# Estimates from a network trained on simulations (not first-principles results)

When CuHf4Se8 (#166) is calculated with ML-r2SCAN meta-GGA, the N(EF) is 0.294 per eV per atom.

When Cs2BaCeSe4 (#10) is calculated with ML-r2SCAN meta-GGA, the Curie–Weiss temperature is -11 K.

When BaZnOS(010) covered by BaCu2O2(001) is calculated with ML-r2SCAN+rVV10, the minimum interfacial distance is 2.19 angstrom.

We ran ML-r2SCAN meta-GGA on SbVO2(CO3)2 (#2) and found that its estimated Eg^dir is 1.58 eV.

We ran ML-r2SCAN+rVV10 on Cs3K3Rb3Ca3Bi4 (#156) and found that its atomic volume is 50.1 Å^3/atom.

When PbS2 (lead(IV) sulfide) (#205) is calculated with ML-r2SCAN+rVV10 and r2SCAN, the hole polaron stabilization energy is 19.3 meV.

We ran ML-r2SCAN meta-GGA on the (21-34) face of Ra2AsH (#166) and found that its estimated Eg(surface) is 1.21 eV.

We ran ML-r2SCAN+U on Rb2LiGaFe2F12 (#7) and found that its gap to the next-higher conduction band in the same spin channel is 0.01 eV.